Estimated by a model fitted to DFT

| Crystal | Symmetry | System | Method | Remark | Result |
|---|---|---|---|---|---|
| wurtzite GaN | - | (Ca$_\text{Ga}$ + C$_\text{i}$) complex | surrogate DFT-HSE06 | shallow levels aren't counted | transition level above valence band (+1/0) 1.73 eV |
| monoclinic HfO$_2$ | P2$_1$/c | (Zr$_\text{Hf}$ + Ni$_\text{i}$) complex | ML-predicted DFT-HSE06 | shallow levels aren't counted | transition level above valence band (+2/+1) 2.24 eV |
| cubic Sc$_2$O$_3$ | Ia$\bar{3}$ | (Va$_\text{O}$ + Sc$_\text{i}$) complex | ML-estimated DFT-HSE06 | shallow levels aren't counted | transition level above valence band (+3/+2) 3.65 eV |
| 4H-SiC | - | (Cl$_\text{C}$ + Ti$_\text{Si}$) complex | ML-DFT-HSE06 | shallow levels aren't counted | transition level above valence band (+1/0) 2.64 eV |
| zinc-blende GaAs | F$\bar{4}$3m | (Nb$_\text{Ga}$ + Si$_\text{Ga}$) complex | ML-predicted DFT-HSE06 | shallow levels aren't counted | transition level above valence band (+2/+1) 0.4 eV |
| monoclinic ZrO$_2$ | - | (Na$_\text{Zr}$ + Te$_\text{O}$) complex | estimated DFT-HSE06 | shallow levels aren't counted | transition level above valence band (+5/+3) 0.9 eV |
| beta-Si$_3$N$_4$ | - | (Mn$_\text{Si}$ + Zn$_\text{Si}$) complex | surrogate DFT-HSE06 | shallow levels aren't counted | transition level above valence band (+1/0) 0.26 eV |
| low quartz (SiO$_2$) | - | (B$_\text{Si}$ + Ba$_\text{Si}$) complex | ML-estimated DFT-HSE06 | shallow levels aren't counted | transition level above valence band (-2/-3) 4.98 eV |